Estimates for ideal, clean interfaces

ML-r2SCAN+rVV10 predicts that Pm-3m PdCu3(100) on I4/mmm In(110) has a work of separation W_sep of 2.58 J/m^2.

ML-r2SCAN+rVV10 predicts that a Cd(10-11)/Nb3Ge(111) junction has a work of separation W_sep of 2.56 J/m^2.

ML-r2SCAN+rVV10 predicts that Pt3Sn(111) deposited on Si2N2O(010) (remark: this method failed its lab check) has a work of separation W_sep of 2.03 J/m^2.

ML-r2SCAN+rVV10 gives Fm-3m Pt(110) on Fm-3m PtIn2(110) a work of separation W_sep of 3.26 J/m^2.

ML-r2SCAN+rVV10 gives a CoGa3(001)/TbZn(111) junction a work of separation W_sep of 2.95 J/m^2.

ML-r2SCAN+rVV10 predicts that a Pd(111)/Ac(110) junction has a work of separation W_sep of 3.85 J/m^2.

ML-r2SCAN+rVV10 gives a ZrH2(101)/ZrPtGe(001) junction a work of separation W_sep of 2.59 J/m^2.

ML-r2SCAN+rVV10 gives Pm-3m YAg(100) on Fm-3m LaSb(100) a work of separation W_sep of 1.6 J/m^2.